# Predictions of a model fitted to DFT (not calculations)

compound & space group & case & theory & result \\
\hline
Si5Ni13Pd2 & I4/mmm & - & ML-r²SCAN & rigidity modulus 88 GPa \\
NbMnGe/ZnS(001) Schottky junction & - & - & ML-r²SCAN & interfacial energy per unit area (γ$_{int}$) 1.20 J/m^2 \\
SnS$_{2}$(0001) on top of AlN(10$\bar{1}$0) & - & - & ML-r²SCAN+rVV10 with HSE06 band edges & band offset VBM(SnS$_{2}$) − VBM(AlN) -0.18 eV \\
Ca$_{3}$AlO & Pm$\bar{3}$m, #221 & (100)-oriented surface & ML-RPBE & hydrogen adsorption energy calculated with the RPBE functional -0.67 eV \\